Estimates only: a machine-learned model predicted what each named method would give, and no value below is a calculation or measurement. Some random noise has been added.

As for tetragonal zirconia-type HfO2(001) coated with Co(0001), with Cl at a dose of 7.1e14 cm^-2 at the boundary (remark: this method failed a lab check: a work of adhesion's change between two substrates), the work of separation (relaxed separated slabs minus the joined interface, per unit area, with the impurity on its preferred side) with ML-r2SCAN+rVV10 comes out at about 0.3 J/m2.
The ML-r2SCAN impurity-modified work of separation for an overlayer of Ti(0001) on rock salt-type ScN(001) with a sheet density of 4.0e14 H atoms per cm² at the buried interface (remark: not checked against measurements) is 3.1 J/m².
For Sc(0001) on VB(101) (CrB structure) with Cl impurities at 5.9e14 cm⁻² trapped beneath the film (remark: not checked against measurements), the ML-r2SCAN relaxed separation work (lower of the values for leaving the impurity on the film or on the substrate) is 1.8 J/m2.
Within the ML-r2SCAN+rVV10 approximation, the work of separation after relaxation for the Cu(111)/TiSi-ended Mn5Si3-type Ti5Si3(10-11) boundary decorated with Zr at an areal density of 5.7 nm^-2 (remark: this method has passed no lab check, and failed one on pairs that react) takes the value 3.0 J/m².
